Surrogate-model predictions for real and hypothetical materials

1. tetragonal ordered RbYbSb0.5P0.5 (P4mm, No. 99): ML-r²SCAN bulk elastic modulus 23.6 GPa